About these data: all values are estimated by a machine-learned model of the named method and are neither calculated nor measured. Some random noise has been added.

For the complex binding energy for neutral pair from neutral constituents (positive means attraction) for interstitial Hf neighboring a Ru-for-Ge substitution in zinc-blende SiGe (F-43m, #216, ordered arrangement of the alloy atoms), the ML-HSE06 hybrid DFT value is 2.2 eV.
For the work of separation (relaxed separated slabs minus the joined interface, per unit area, with the impurity on its preferred side) of the interface between Fe (110) and TiN (001) (rock salt type) containing an amount of sulfur equivalent to 1/3 ML (remark: this method has passed no lab check, and failed one on pairs that react), ML-r2SCAN+rVV10 yields 1.1 J/m^2.
Note that the ML-r2SCAN+rVV10 work of adhesion (energy per area to part the interface into relaxed surfaces, leaving the impurity where the energy is lower) for CaF$_2$ (111) (fluorite type) covered first with 8.9e14 atoms/cm² of sulfur and then with Rh (001) (remark: this method failed a lab check: a work of adhesion's change between two substrates) is 0.44 J/m^2.
For a single iron interstitial attached to a vacancy with four Be on neighbouring lattice sites in diamond cubic Si (Fd-3m) (remark: all defects neutral), the ML-HSE06 hybrid DFT binding energy of the added interstitial is 2.0 eV.
